Estimates for ideal, clean interfaces

{"formula": "Cu2HgSiTe4(001) deposited on ZrCoBi(100)", "xc": "ML-predicted r2SCAN+rVV10", "work of interfacial separation [J m⁻²]": 1.78}
{"formula": "LuMg(100) deposited on NbSi2(10-11)", "xc": "ML-predicted r2SCAN+rVV10", "work of interfacial separation [J m⁻²]": 3.67}
{"formula": "P63/mmc Sm(0001) on Cmcm ZrSi(010)", "xc": "ML-predicted r2SCAN+rVV10", "work of interfacial separation [J m⁻²]": 2.64}
{"formula": "Cmcm NiB(110) on P63/mmc SrAgP(10-10)", "xc": "ML-predicted r2SCAN+rVV10", "remark": "this method failed a lab check: work of separation", "work of interfacial separation [J m⁻²]": 1.58}
{"formula": "NbSe2(0001) deposited on PbZrO3(011)", "xc": "ML-predicted r2SCAN+rVV10", "remark": "this method failed a lab check: work of separation", "work of interfacial separation [J m⁻²]": 0.35}
{"formula": "Fd-3m LaRu2(100) on P6/mmm NbB2(0001)", "xc": "ML-predicted r2SCAN+rVV10", "work of interfacial separation [J m⁻²]": 4.41}
{"formula": "Ni(110) deposited on β-W(100)", "xc": "ML-predicted r2SCAN+rVV10", "work of interfacial separation [J m⁻²]": 5.3}
{"formula": "Fm-3m Ca(110) on Pm-3m Sc3InN(110)", "xc": "ML-predicted r2SCAN+rVV10", "work of interfacial separation [J m⁻²]": 1.41}
{"formula": "Co2AlSi2(0001) deposited on Cu2S(102)", "xc": "ML-predicted r2SCAN+rVV10", "remark": "this method failed a lab check: work of separation", "work of interfacial separation [J m⁻²]": 1.81}
{"formula": "RuB2(110) deposited on La2O2S(0001)", "xc": "ML-predicted r2SCAN+rVV10", "remark": "this method failed a lab check: work of separation", "work of interfacial separation [J m⁻²]": 1.55}
{"formula": "ZrIr3(100) deposited on HfMo2(100)", "xc": "ML-predicted r2SCAN+rVV10", "work of interfacial separation [J m⁻²]": 6.12}
{"formula": "TaAs(001) deposited on cubic PbTiO3(100)", "xc": "ML-predicted r2SCAN+rVV10", "remark": "this method failed a lab check: work of separation", "work of interfacial separation [J m⁻²]": 2.11}
{"formula": "Co2MnAl(100) deposited on Pt(100)", "xc": "ML-predicted r2SCAN+rVV10", "work of interfacial separation [J m⁻²]": 5.98}
{"formula": "SrHg(100) deposited on ZnGa2O4(100)", "xc": "ML-predicted r2SCAN+rVV10", "remark": "this method failed a lab check: work of separation", "work of interfacial separation [J m⁻²]": 2.65}
{"formula": "Sm(0001) deposited on ThSe(100)", "xc": "ML-predicted r2SCAN+rVV10", "work of interfacial separation [J m⁻²]": 1.59}
{"formula": "NbIr3(100) deposited on Nb3Au(100)", "xc": "ML-predicted r2SCAN+rVV10", "work of interfacial separation [J m⁻²]": 5.16}
{"formula": "TmTl(111) deposited on NbAs(001)", "xc": "ML-predicted r2SCAN+rVV10", "work of interfacial separation [J m⁻²]": 2.89}
{"formula": "I-42m V3S(110) on P-3m1 CaCd2Sb2(0001)", "xc": "ML-predicted r2SCAN+rVV10", "remark": "this method failed a lab check: work of separation", "work of interfacial separation [J m⁻²]": 1.35}
{"formula": "Pm-3m TmMg(110) on Fm-3m Pd(110)", "xc": "ML-predicted r2SCAN+rVV10", "work of interfacial separation [J m⁻²]": 4.65}
{"formula": "TiRe(110) deposited on CaO(100)", "xc": "ML-predicted r2SCAN+rVV10", "remark": "this method failed a lab check: work of separation", "work of interfacial separation [J m⁻²]": 1.25}
{"formula": "ZrIr3(110) deposited on Ba2ZnN2(101)", "xc": "ML-predicted r2SCAN+rVV10", "remark": "this method failed a lab check: work of separation", "work of interfacial separation [J m⁻²]": 2.13}
{"formula": "Pd(100) deposited on HfH2(101)", "xc": "ML-predicted r2SCAN+rVV10", "work of interfacial separation [J m⁻²]": 4.03}
{"formula": "BeO(0001)B deposited on InGaSb2(100) [zincblende (110)]", "xc": "ML-predicted r2SCAN+rVV10", "work of interfacial separation [J m⁻²]": 0.49}
{"formula": "Pd(110) deposited on PdTe2(0001)", "xc": "ML-predicted r2SCAN+rVV10", "work of interfacial separation [J m⁻²]": 2.47}